Surrogate-model predictions

[estimated r2SCAN+rVV10] hexagonal Pt₂B(0001)/trigonal ZrSe₂(0001) stack (remark: this method failed a lab check: work of separation): work of interfacial separation = 0.94 J m⁻²
[estimated r2SCAN+rVV10] TiN(001)/layered boron nitride-type BN(0001) interface (remark: this method failed its lab check): work of separation (WoS) = 0.36 J m⁻²
[estimated r2SCAN+rVV10] hexagonal NiSb(10-10)/hexagonal Mg(0001) stack: work of interfacial separation = 1.36 J m⁻²
[estimated r2SCAN+rVV10] W(110) on TiSi2(001) (C54 structure) (remark: this method has passed no lab check, and failed one on pairs that react): work of separation (WoS) = 4.72 J m⁻²
[estimated r2SCAN+rVV10] tetragonal SrNb₄O₆(001)/cubic LuPd(100) stack: work of interfacial separation = 2.39 J m⁻²
[estimated r2SCAN+rVV10] cubic Sr₃SnO(100)/orthorhombic Pd₇Se₄(100) stack: work of interfacial separation = 2.22 J m⁻²
[estimated r2SCAN+rVV10] Fddd Sc2Se3(001) on Fm-3m Rb2Se(110): work of interfacial separation = 0.68 J m⁻²
[estimated r2SCAN+rVV10] Cmcm YGe3(001) on P-6m2 TaN(10-11): work of interfacial separation = 3.13 J m⁻²
[estimated r2SCAN+rVV10] rhombohedral RbSmS₂(0001)/cubic KZnF₃(110) stack: work of interfacial separation = 0.25 J m⁻²
[estimated r2SCAN+rVV10] P4/mmm CoPt(001) on Fd-3m YPt2(110): work of interfacial separation = 4.03 J m⁻²
[estimated r2SCAN+rVV10] tetragonal ZnSnSb₂(100)/cubic CaS(100) stack: work of interfacial separation = 0.23 J m⁻²
[estimated r2SCAN+rVV10] Pm-3m TbZn(111) on Fm-3m SrO(100) (remark: this method failed a lab check: work of separation): work of interfacial separation = 1.23 J m⁻²
[estimated r2SCAN+rVV10] Pt(111)/B-terminated MgB₂(10−14) interface (remark: this method has passed no lab check, and failed one on pairs that react): work of separation (WoS) = 3.88 J m⁻²
[estimated r2SCAN+rVV10] orthorhombic Pd₇Se₄(110)/tetragonal RbAlF₄(100) stack (remark: this method failed a lab check: work of separation): work of interfacial separation = 0.46 J m⁻²
[estimated r2SCAN+rVV10] hexagonal ZrNi₃(10-11)/hexagonal GaN(10-10) stack (remark: this method failed a lab check: work of separation): work of interfacial separation = 2.78 J m⁻²
[estimated r2SCAN+rVV10] rhombohedral Cs₂O(0001)/trigonal CaZn₂P₂(0001) stack: work of interfacial separation = 0.34 J m⁻²